Estimates from a network trained on simulations (not first-principles results).

Crystal	Symmetry	Theory	Shear elastic modulus [GPa]
Rb8Hg2In5VTe16	P-42m	ML-r2SCAN+rVV10	10.5
Gd2MoW2O12	P-1	ML-DFT-r2SCAN	28.7
Ga10Ni3Rh4Au2	Cmmm	ML-DFT-r2SCAN	41.1
RbPbBr2Cl	I4/mcm	ML-r2SCAN+U+rVV10	9.0
Mn2Co3In	P6_3/mmc	ML-DFT-r2SCAN	55
La4BiAs2P	P2/m	ML-DFT-r2SCAN	39.6
CeZn	Pm-3m	ML-r2SCAN+rVV10	28.8
Sm3RuZn3	Cmcm	ML-r2SCAN+rVV10	23.2